According to ML-r2SCAN meta-GGA, AgSi deposited on a-HfO₂ (remark: a learned potential made the glass) has an unrelaxed work of separation of 1.26 J/m².